1. orthorhombic TaBa<sub>3</sub>F<sub>11</sub> in No. 69: ML-r2SCAN+rVV10 linear pressure coefficient of E<sub>g</sub> -9 meV/GPa